ML-r²SCAN+rVV10 predicts that C$_{5}$H$_{6}$ClN$_{3}$O$_{2}$ in P$\bar{1}$, no. 2 has a valence band DOS mass of 8.2 mₑ. ML-r²SCAN+rVV10 gives TiCu$_{3}$RbSe$_{4}$ in P2$_{1}$/m, no. 11 a valence band DOS mass of 2.40 mₑ. ML-r²SCAN+rVV10 predicts that ZrTl$_{2}$Se$_{3}$ in P2$_{1}$/m, no. 11 has a valence band DOS mass of 0.47 mₑ. ML-r²SCAN gives Y$_{2}$Se$_{3}$O$_{12}$ in Pba2, no. 32 a valence band DOS mass of 14.2 mₑ. ML-r²SCAN+rVV10 gives NaCdSbBr6 in C2 a valence band DOS mass of 3.89 mₑ. ML-r²SCAN+U predicts that WMgBaF$_{7}$ in P2$_{1}$/c, no. 14 has a valence band DOS mass of 24.5 mₑ. ML-r²SCAN+rVV10 gives InZn$_{2}$NaCl$_{6}$ in C2/c, no. 15 a valence band DOS mass of 4.2 mₑ. ML-r²SCAN+rVV10 gives Mn$_{2}$OHBr in P2$_{1}$/m, no. 11 a valence band DOS mass of 6.7 mₑ. ML-r²SCAN+U predicts that Ca6V6Ga2Fe6O27 in Pbam has a valence band DOS mass of 9.5 mₑ. ML-r²SCAN predicts that Ca3Mg3CdSnB6O18 in P1 has a valence band DOS mass of 12.7 mₑ. ML-r²SCAN gives EuTeO$_{3}$ in Cm, no. 8 a valence band DOS mass of 24.3 mₑ. ML-r²SCAN gives CaEuH2Br2 in P1 a valence band DOS mass of 29.3 mₑ. ML-r²SCAN+rVV10 predicts that RbMgAs in P63mc has a valence band DOS mass of 2.12 mₑ. ML-r²SCAN+rVV10 gives InPb$_{5}$Cs$_{6}$Br$_{18}$ in P$\bar{1}$, no. 2 a valence band DOS mass of 1.72 mₑ. ML-r²SCAN+rVV10 gives ordered Cs$_{0.375}$K$_{0.125}$Rb$_{0.25}$Na$_{0.25}$H in C2, no. 5 a valence band DOS mass of 3.40 mₑ. ML-r²SCAN predicts that monoclinic potassium zinc oxide K4ZnO3 in Cc has a valence band DOS mass of 16.5 mₑ. ML-r²SCAN gives NaGaBr2F2 in Cmcm a valence band DOS mass of 4.0 mₑ. ML-r²SCAN+rVV10 predicts that BiPbKCl$_{6}$ in P$\bar{3}$1c, no. 163 has a valence band DOS mass of 12.3 mₑ. ML-r²SCAN gives Pu$_{3}$CaCs$_{2}$O$_{12}$ in P$\bar{1}$, no. 2 a valence band DOS mass of 7.5 mₑ. ML-r²SCAN predicts that ordered Sr$_{0.5}$Ca$_{0.5}$P$_{5}$ in P4$_{2}$/m, no. 84 has a valence band DOS mass of 2.13 mₑ. ML-r²SCAN+rVV10 predicts that C$_{2}$H$_{8}$N$_{6}$NiAs$_{2}$ in Pm, no. 6 has a valence band DOS mass of 4.2 mₑ. ML-r²SCAN+U gives AlInClF$_{6}$ in P312, no. 149 a valence band DOS mass of 17.4 mₑ. ML-r²SCAN gives Co4Bi21B3O48 in P-31c a valence band DOS mass of 4.8 mₑ. ML-r²SCAN gives AuLa$_{3}$SiS$_{7}$ in P6$_{3}$, no. 173 a valence band DOS mass of 2.98 mₑ. ML-r²SCAN gives IrCdNa$_{2}$F$_{8}$ in Cmmm, no. 65 a valence band DOS mass of 12.5 mₑ. ML-r²SCAN predicts that NbOCl in P4/nmm, no. 129 has a valence band DOS mass of 6.8 mₑ. ML-r²SCAN+rVV10 gives MoCu$_{2}$NaCl$_{8}$ in P$\bar{1}$, no. 2 a valence band DOS mass of 6.5 mₑ. ML-r²SCAN+rVV10 predicts that AgU$_{3}$Sr$_{6}$Na$_{5}$Br$_{24}$ in P$\bar{1}$, no. 2 has a valence band DOS mass of 10.4 mₑ. ML-r²SCAN+rVV10 gives C5H10Cl2O2 in Cc a valence band DOS mass of 11.1 mₑ. ML-r²SCAN+rVV10 gives GaNa$_{4}$I$_{3}$ in Cmmm, no. 65 a valence band DOS mass of 3.39 mₑ. ML-r²SCAN gives Zn$_{9}$Cd$_{24}$Te$_{38}$Os$_{3}$Pb$_{2}$ in P2/c, no. 13 a valence band DOS mass of 2.79 mₑ. ML-r²SCAN+rVV10 gives C11H9Cl2As3O5 in P-1 a valence band DOS mass of 8.1 mₑ.